Machine-learning estimates for materials that may not exist (not simulated directly):

With ML-HSE06+SOC, we obtain for the AlAs₁₋ₓSbₓ (x = 0.125)/InₓGa₁₋ₓAs (x = 0.375) interface, coherently strained to (001)-oriented AlAs₀.₇₅Sb₀.₂₅ (remark: this method failed a lab check) an E_v(first layer) - E_v(second layer) of -0.35 eV.

With ML-HSE06+SOC, we obtain for Si0.03125Ge0.875Sn0.09375/Si0.75Ge0.25 on Si0.75Ge0.25(001) (remark: this method failed a lab check) an E_v(first layer) - E_v(second layer) of 0.95 eV.

With ML-HSE06+SOC, we obtain for the Al₀.₈₁₂₅Ga₀.₁₈₇₅As₀.₇₅Sb₀.₂₅/InP interface, coherently strained to (001)-oriented InP (remark: this method failed a lab check) an E_v(first layer) - E_v(second layer) of 0.39 eV.

Calculations on the InₓGa₁₋ₓAs (x = 0.9375)/Zn₀.₁₈₇₅Mg₀.₈₁₂₅S₀.₃₁₂₅Se₀.₆₈₇₅ interface, coherently strained to (001)-oriented InP with ML-HSE06+SOC (remark: this method failed a lab check) yield an E_v(first layer) - E_v(second layer) of 1.79 eV.

Calculations on In0.875Al0.125As/In0.25Al0.75As0.5625Sb0.4375 on GaAs(001) with ML-HSE06+SOC (remark: this method failed a lab check) yield an E_v(first layer) - E_v(second layer) of -0.15 eV.

With ML-HSE06+SOC, we obtain for GaSb/InAs0.1875P0.8125 on Zn0.75Cd0.25Se(001) (remark: this method failed a lab check) an E_v(first layer) - E_v(second layer) of 1.21 eV.

Calculations on the In₀.₆₂₅Ga₀.₃₇₅As₀.₁₂₅P₀.₈₇₅/InₓAl₁₋ₓAs (x = 0.875) interface, coherently strained to (001)-oriented InAs₀.₈₇₅P₀.₁₂₅ with ML-HSE06+SOC (remark: this method failed a lab check) yield an E_v(first layer) - E_v(second layer) of -0.01 eV.

Calculations on the InₓAl₁₋ₓP (x = 0.375)/GaAs₁₋ₓSbₓ (x = 0.3125) interface, coherently strained to (001)-oriented InP with ML-HSE06+SOC (remark: this method failed a lab check) yield an E_v(first layer) - E_v(second layer) of -0.90 eV.

With ML-HSE06+SOC, we obtain for the MgSe/GaSb interface, coherently strained to (001)-oriented InP (remark: this method failed a lab check) an E_v(first layer) - E_v(second layer) of -2.49 eV.

With ML-HSE06+SOC, we obtain for the AlAs₁₋ₓSbₓ (x = 0.8125)/InₓAl₁₋ₓAs (x = 0.5) interface, coherently strained to (001)-oriented InP (remark: this method failed a lab check) an E_v(first layer) - E_v(second layer) of 0.61 eV.

With ML-HSE06+SOC, we obtain for InAs/In0.625Al0.375As on AlSb(001) (remark: this method failed a lab check) an E_v(first layer) - E_v(second layer) of 0.05 eV.

With ML-HSE06+SOC, we obtain for the AlₓGa₁₋ₓAs (x = 0.1875)/In₀.₁₂₅Al₀.₈₁₂₅Ga₀.₀₆₂₅P interface, coherently strained to (001)-oriented AlAs₀.₈₇₅Sb₀.₁₂₅ (remark: this method failed a lab check) an E_v(first layer) - E_v(second layer) of 0.67 eV.

With ML-HSE06+SOC, we obtain for the Al₀.₇₅Ga₀.₂₅As₀.₃₁₂₅P₀.₆₈₇₅/Al₀.₂₅Ga₀.₇₅P₀.₁₈₇₅Sb₀.₈₁₂₅ interface, coherently strained to (001)-oriented InP (remark: this method failed a lab check) an E_v(first layer) - E_v(second layer) of -0.93 eV.

Calculations on the InₓGa₁₋ₓAs (x = 0.875)/AlAs₁₋ₓSbₓ (x = 0.875) interface, coherently strained to (001)-oriented GaAs₀.₆₈₇₅Sb₀.₃₁₂₅ with ML-HSE06+SOC (remark: this method failed a lab check) yield an E_v(first layer) - E_v(second layer) of -0.29 eV.

Calculations on InP/AlAs on InP0.75Sb0.25(001) with ML-HSE06+SOC (remark: this method failed a lab check) yield an E_v(first layer) - E_v(second layer) of -0.08 eV.

Calculations on the GaAs₁₋ₓSbₓ (x = 0.8125)/InAs interface, coherently strained to (110)-oriented AlAs₀.₂₅Sb₀.₇₅ with ML-HSE06+SOC (remark: this method failed a lab check) yield an E_v(first layer) - E_v(second layer) of 0.50 eV.

With ML-HSE06+SOC, we obtain for Hg0.25Cd0.5625Mg0.1875S/Si0.90625Sn0.09375 on Ge(110) (remark: this method failed a lab check) an E_v(first layer) - E_v(second layer) of -1.34 eV.

With ML-HSE06+SOC, we obtain for In0.4375Al0.3125Ga0.25P/AlAs0.3125Sb0.6875 on GaAs0.875P0.125(001) (remark: this method failed a lab check) an E_v(first layer) - E_v(second layer) of -1.15 eV.

Calculations on the Ge/In₀.₁₂₅Al₀.₈₇₅As₀.₀₆₂₅P₀.₉₃₇₅ interface, coherently strained to (001)-oriented GaAs with ML-HSE06+SOC (remark: this method failed a lab check) yield an E_v(first layer) - E_v(second layer) of 1.44 eV.

With ML-HSE06+SOC, we obtain for the In₀.₀₆₂₅Al₀.₇₅Ga₀.₁₈₇₅Sb/AlAs₁₋ₓSbₓ (x = 0.5) interface, coherently strained to (001)-oriented AlAs (remark: this method failed a lab check) an E_v(first layer) - E_v(second layer) of 0.68 eV.

Calculations on the InP/ZnSe interface, coherently strained to (001)-oriented GaAs with ML-HSE06+SOC (remark: this method failed a lab check) yield an E_v(first layer) - E_v(second layer) of 0.59 eV.

Calculations on the AlₓGa₁₋ₓSb (x = 0.625)/Si₁₋ₓGeₓ (x = 0.6875) interface, coherently strained to (001)-oriented Si₀.₇₅Ge₀.₂₅ with ML-HSE06+SOC (remark: this method failed a lab check) yield an E_v(first layer) - E_v(second layer) of 0.53 eV.

With ML-HSE06+SOC, we obtain for the InₓGa₁₋ₓAs (x = 0.8125)/InₓGa₁₋ₓAs (x = 0.375) interface, coherently strained to (001)-oriented InP (remark: this method failed a lab check) an E_v(first layer) - E_v(second layer) of 0.04 eV.

Calculations on the InₓGa₁₋ₓN (x = 0.0625)/In₀.₁₂₅Al₀.₆₂₅Ga₀.₂₅N interface, coherently strained to (101̄0)-oriented GaN with ML-HSE06+SOC (remark: this method failed a lab check) yield an E_v(first layer) - E_v(second layer) of 0.31 eV.